Q: What does an ML model of a dielectric-dependent hybrid+SOC give for SrGeO3/BiAl0.25Sc0.75O3 on BiAl0.75Lu0.25O3(001) (remark: this method failed a lab check)?
A: The ΔEv (SrGeO₃ relative to BiAl₀.₂₅Sc₀.₇₅O₃) is -1.14 eV.

Task: estimate the ML model of a dielectric-dependent hybrid+SOC result for the YAlₓIn₁₋ₓO₃ (x = 0.25)–KTaO₃ heterointerface grown on SrTiO₃(001) (remark: this method failed a lab check).
Answer: ΔEv (YAl₀.₂₅In₀.₇₅O₃ relative to KTaO₃) 0.26 eV

Task: estimate the ML model of a dielectric-dependent hybrid+SOC result for the β-Y₀.₂₅In₀.₂₅Sc₁.₅O₃–β-Al₁.₅In₀.₂₅Ga₀.₂₅O₃ heterointerface grown on β-Al₀.₅Ga₁.₅O₃(001) (remark: this method failed a lab check).
Answer: ΔEv (β-Y₀.₂₅In₀.₂₅Sc₁.₅O₃ relative to β-Al₁.₅In₀.₂₅Ga₀.₂₅O₃) 0.35 eV

Task: estimate the ML model of a dielectric-dependent hybrid+SOC result for K0.5Na0.5Ta0.5Nb0.5O3/PbTiO3 on BiInO3(001) (remark: this method failed a lab check).
Answer: ΔEv (K₀.₅Na₀.₅Ta₀.₅Nb₀.₅O₃ relative to PbTiO₃) -0.77 eV

Q: What does an ML model of a dielectric-dependent hybrid+SOC give for the SrₓPb₁₋ₓSnO₃ (x = 0.5)–CaZrO₃ heterointerface grown on KNbO₃(001) (remark: this method failed a lab check)?
A: The ΔEv (Sr₀.₅Pb₀.₅SnO₃ relative to CaZrO₃) is 0.95 eV.

Task: estimate the ML model of a dielectric-dependent hybrid+SOC result for the PbHfO₃–LaGaₓSc₁₋ₓO₃ (x = 0.5) heterointerface grown on K₀.₅Ag₀.₅Ta₀.₅Nb₀.₅O₃(001) (remark: this method failed a lab check).
Answer: ΔEv (PbHfO₃ relative to LaGa₀.₅Sc₀.₅O₃) 0.79 eV

Task: estimate the ML model of a dielectric-dependent hybrid+SOC result for the β-AlₓIn₁₋ₓGaO₃ (x = 0.75)–β-(AlₓGa₁₋ₓ)₂O₃ (x = 0.75) heterointerface grown on β-Al₀.₅In₀.₂₅Ga₁.₂₅O₃(2̄01) (remark: this method failed a lab check).
Answer: ΔEv (β-Al₀.₇₅In₀.₂₅GaO₃ relative to β-Al₁.₅Ga₀.₅O₃) 0.41 eV

Task: estimate the ML model of a dielectric-dependent hybrid+SOC result for the YInO₃–LaGaO₃ heterointerface grown on BaHf₀.₅Sn₀.₅O₃(001) (remark: this method failed a lab check).
Answer: ΔEv (YInO₃ relative to LaGaO₃) -0.01 eV

Task: estimate the ML model of a dielectric-dependent hybrid+SOC result for the β-AlInₓGa₁₋ₓO₃ (x = 0.25)–β-Al₁.₂₅In₀.₂₅Ga₀.₅O₃ heterointerface grown on β-In₀.₂₅Ga₁.₇₅O₃(2̄01) (remark: this method failed a lab check).
Answer: ΔEv (β-AlIn₀.₂₅Ga₀.₇₅O₃ relative to β-Al₁.₂₅In₀.₂₅Ga₀.₅O₃) 0.08 eV

Task: estimate the ML model of a dielectric-dependent hybrid+SOC result for the β-(AlₓGa₁₋ₓ)₂O₃ (x = 0.375)–β-(InₓGa₁₋ₓ)₂O₃ (x = 0.125) heterointerface grown on β-Al₀.₅In₀.₂₅Ga₁.₂₅O₃(2̄01) (remark: this method failed a lab check).
Answer: ΔEv (β-Al₀.₇₅Ga₁.₂₅O₃ relative to β-In₀.₂₅Ga₁.₇₅O₃) -0.20 eV

Q: What does an ML model of a dielectric-dependent hybrid+SOC give for NaTaO3/LaAl0.5In0.5O3 on KTa0.5Nb0.5O3(001) (remark: this method failed a lab check)?
A: The ΔEv (NaTaO₃ relative to LaAl₀.₅In₀.₅O₃) is 0.00 eV.

Task: estimate the ML model of a dielectric-dependent hybrid+SOC result for the CaₓPb₁₋ₓZrO₃ (x = 0.5)–PbZrₓTi₁₋ₓO₃ (x = 0.25) heterointerface grown on SrSnO₃(001) (remark: this method failed a lab check).
Answer: ΔEv (Ca₀.₅Pb₀.₅ZrO₃ relative to PbZr₀.₂₅Ti₀.₇₅O₃) 0.06 eV

Task: estimate the ML model of a dielectric-dependent hybrid+SOC result for the β-Al₀.₂₅In₀.₂₅Ga₁.₅O₃–β-(AlₓGa₁₋ₓ)₂O₃ (x = 0.375) heterointerface grown on β-Al₀.₂₅Ga₁.₇₅O₃(001) (remark: this method failed a lab check).
Answer: ΔEv (β-Al₀.₂₅In₀.₂₅Ga₁.₅O₃ relative to β-Al₀.₇₅Ga₁.₂₅O₃) 0.07 eV

Task: estimate the ML model of a dielectric-dependent hybrid+SOC result for the β-(InₓGa₁₋ₓ)₂O₃ (x = 0.125)–β-(AlₓIn₁₋ₓ)₂O₃ (x = 0.75) heterointerface grown on β-Sc₂O₃(001) (remark: this method failed a lab check).
Answer: ΔEv (β-In₀.₂₅Ga₁.₇₅O₃ relative to β-Al₁.₅In₀.₅O₃) 0.28 eV

Q: What does an ML model of a dielectric-dependent hybrid+SOC give for the NaₓAg₁₋ₓNbO₃ (x = 0.5)–KₓAg₁₋ₓTaO₃ (x = 0.5) heterointerface grown on K₀.₅Ag₀.₅TaO₃(001) (remark: this method failed a lab check)?
A: The ΔEv (Na₀.₅Ag₀.₅NbO₃ relative to K₀.₅Ag₀.₅TaO₃) is 0.43 eV.

Task: estimate the ML model of a dielectric-dependent hybrid+SOC result for the KNbO₃–K₀.₅Na₀.₅Ta₀.₂₅Nb₀.₇₅O₃ heterointerface grown on PbGeO₃(001) (remark: this method failed a lab check).
Answer: ΔEv (KNbO₃ relative to K₀.₅Na₀.₅Ta₀.₂₅Nb₀.₇₅O₃) 0.06 eV

Task: estimate the ML model of a dielectric-dependent hybrid+SOC result for the KₓAg₁₋ₓNbO₃ (x = 0.5)–KNbO₃ heterointerface grown on KTa₀.₂₅Nb₀.₇₅O₃(001) (remark: this method failed a lab check).
Answer: ΔEv (K₀.₅Ag₀.₅NbO₃ relative to KNbO₃) 0.26 eV

Task: estimate the ML model of a dielectric-dependent hybrid+SOC result for the BaSnₓTi₁₋ₓO₃ (x = 0.5)–BiScO₃ heterointerface grown on NdScO₃(001) (remark: this method failed a lab check).
Answer: ΔEv (BaSn₀.₅Ti₀.₅O₃ relative to BiScO₃) -1.09 eV

Task: estimate the ML model of a dielectric-dependent hybrid+SOC result for the KTaO₃–BaSnₓGe₁₋ₓO₃ (x = 0.5) heterointerface grown on KNbO₃(001) (remark: this method failed a lab check).
Answer: ΔEv (KTaO₃ relative to BaSn₀.₅Ge₀.₅O₃) -0.16 eV

Task: estimate the ML model of a dielectric-dependent hybrid+SOC result for the β-Al₁.₂₅In₀.₅Ga₀.₂₅O₃–β-(AlₓGa₁₋ₓ)₂O₃ (x = 0.375) heterointerface grown on β-Ga₂O₃(001) (remark: this method failed a lab check).
Answer: ΔEv (β-Al₁.₂₅In₀.₅Ga₀.₂₅O₃ relative to β-Al₀.₇₅Ga₁.₂₅O₃) -0.05 eV

Task: estimate the ML model of a dielectric-dependent hybrid+SOC result for the SrₓCa₁₋ₓSnO₃ (x = 0.5)–Ba₀.₅Ca₀.₅Zr₀.₂₅Hf₀.₇₅O₃ heterointerface grown on LaInO₃(001) (remark: this method failed a lab check).
Answer: ΔEv (Sr₀.₅Ca₀.₅SnO₃ relative to Ba₀.₅Ca₀.₅Zr₀.₂₅Hf₀.₇₅O₃) -0.14 eV

Task: estimate the ML model of a dielectric-dependent hybrid+SOC result for the KₓAg₁₋ₓNbO₃ (x = 0.5)–CaTiO₃ heterointerface grown on PrScO₃(001) (remark: this method failed a lab check).
Answer: ΔEv (K₀.₅Ag₀.₅NbO₃ relative to CaTiO₃) 0.26 eV

Q: What does an ML model of a dielectric-dependent hybrid+SOC give for the CaZrO₃–LaInO₃ heterointerface grown on PbHf₀.₇₅Sn₀.₂₅O₃(001) (remark: this method failed a lab check)?
A: The ΔEv (CaZrO₃ relative to LaInO₃) is -0.58 eV.

Q: What does an ML model of a dielectric-dependent hybrid+SOC give for the β-AlLuO₃–β-(AlₓGa₁₋ₓ)₂O₃ (x = 0.75) heterointerface grown on β-Al₀.₅In₀.₅GaO₃(010) (remark: this method failed a lab check)?
A: The ΔEv (β-AlLuO₃ relative to β-Al₁.₅Ga₀.₅O₃) is 0.40 eV.

Q: What does an ML model of a dielectric-dependent hybrid+SOC give for the β-(AlₓGa₁₋ₓ)₂O₃ (x = 0.75)–β-AlInₓGa₁₋ₓO₃ (x = 0.25) heterointerface grown on β-AlIn₀.₂₅Ga₀.₇₅O₃(2̄01) (remark: this method failed a lab check)?
A: The ΔEv (β-Al₁.₅Ga₀.₅O₃ relative to β-AlIn₀.₂₅Ga₀.₇₅O₃) is -0.35 eV.

Task: estimate the ML model of a dielectric-dependent hybrid+SOC result for the KTaO₃–BaₓPb₁₋ₓTiO₃ (x = 0.5) heterointerface grown on YLuO₃(001) (remark: this method failed a lab check).
Answer: ΔEv (KTaO₃ relative to Ba₀.₅Pb₀.₅TiO₃) -0.76 eV

Q: What does an ML model of a dielectric-dependent hybrid+SOC give for the KTaO₃–CaZrₓSn₁₋ₓO₃ (x = 0.75) heterointerface grown on SrTiO₃(001) (remark: this method failed a lab check)?
A: The ΔEv (KTaO₃ relative to CaZr₀.₇₅Sn₀.₂₅O₃) is 0.21 eV.

Q: What does an ML model of a dielectric-dependent hybrid+SOC give for the K₀.₅Ag₀.₅Ta₀.₅Nb₀.₅O₃–PbZrₓTi₁₋ₓO₃ (x = 0.25) heterointerface grown on KTaO₃(001) (remark: this method failed a lab check)?
A: The ΔEv (K₀.₅Ag₀.₅Ta₀.₅Nb₀.₅O₃ relative to PbZr₀.₂₅Ti₀.₇₅O₃) is -0.70 eV.

Task: estimate the ML model of a dielectric-dependent hybrid+SOC result for the LaScO₃–LaAlₓIn₁₋ₓO₃ (x = 0.25) heterointerface grown on LaLuO₃(001) (remark: this method failed a lab check).
Answer: ΔEv (LaScO₃ relative to LaAl₀.₂₅In₀.₇₅O₃) -0.15 eV

Q: What does an ML model of a dielectric-dependent hybrid+SOC give for the NaSbO₃–SrₓCa₁₋ₓTiO₃ (x = 0.5) heterointerface grown on GdScO₃(001) (remark: this method failed a lab check)?
A: The ΔEv (NaSbO₃ relative to Sr₀.₅Ca₀.₅TiO₃) is -0.91 eV.

Task: estimate the ML model of a dielectric-dependent hybrid+SOC result for the KTaO₃–AgNbO₃ heterointerface grown on KTa₀.₅Sb₀.₅O₃(001) (remark: this method failed a lab check).
Answer: ΔEv (KTaO₃ relative to AgNbO₃) -0.88 eV

Q: What does an ML model of a dielectric-dependent hybrid+SOC give for the LaGaO₃–PbSnₓTi₁₋ₓO₃ (x = 0.5) heterointerface grown on KTaO₃(001) (remark: this method failed a lab check)?
A: The ΔEv (LaGaO₃ relative to PbSn₀.₅Ti₀.₅O₃) is -0.89 eV.